Surrogate-model predictions

surrogate r2SCAN+rVV10 run on tetragonal WSi2(110)/monoclinic As2Te3(001) stack (remark: this method failed a lab check: work of separation) finished: work of separation W_sep = 1.43 J/m^2
surrogate r2SCAN+rVV10 run on cubic BP(111)B/cubic ZrO2(111) stack finished: work of separation W_sep = 1.28 J/m^2
surrogate r2SCAN+rVV10 run on tetragonal HfSiS(001)/tetragonal Zr3Si(100) stack finished: work of separation W_sep = 1.81 J/m^2
surrogate r2SCAN+rVV10 run on P63/mmc Ti2InN(0001) on Pnma CsPbBr3(010) (remark: this method failed a lab check: work of separation) finished: work of separation W_sep = 2.11 J/m^2
surrogate r2SCAN+rVV10 run on CuPd(110)/Ca-terminated CaZrO3(010) stack (remark: this method failed a lab check: a work of adhesion's change between two substrates) finished: work of separation W_sep = 1.18 J/m^2
surrogate r2SCAN+rVV10 run on cubic TiN(100)/tetragonal PbF4(001) stack (remark: this method failed a lab check: work of separation) finished: work of separation W_sep = 2.74 J/m^2
surrogate r2SCAN+rVV10 run on rhombohedral Fe2O3(10-11)/tetragonal KAlF4(001) stack finished: work of separation W_sep = 0.38 J/m^2
surrogate r2SCAN+rVV10 run on Pm-3m ScAl3(110) on P63/mmc K3As(0001) (remark: this method failed a lab check: work of separation) finished: work of separation W_sep = 0.68 J/m^2